Surrogate-model predictions for real and hypothetical materials (not simulated directly):

Zr2Ni3RhGa4 (space group P-4m2) / ML-DFT-r2SCAN / formation energy from the elements -0.61 eV per atom
Gd3NSe3 (space group Pnma) / ML-DFT-r2SCAN / formation energy from the elements -2.11 eV per atom
CsRbLi4I3Cl3 (space group Cc, No. 9) / ML-r²SCAN+rVV10 / formation energy from the elements -1.82 eV per atom
RbSrBr3 (space group Cmcm, No. 63) / ML-DFT-r2SCAN / formation energy from the elements -2.26 eV per atom
Ti4Ga9Co17 (space group Pmma, No. 51) / ML-DFT-r2SCAN / formation energy from the elements -0.29 eV per atom
Ac2GeON5 (space group Cc, No. 9) / ML-DFT-r2SCAN / formation energy from the elements -1.12 eV per atom
Ti5CSb3 (space group P63/mcm) / ML-DFT-r2SCAN / formation energy from the elements -0.65 eV per atom
BaLa3Zn4 (space group Im-3m, No. 229) / ML-DFT-r2SCAN / formation energy from the elements -0.24 eV per atom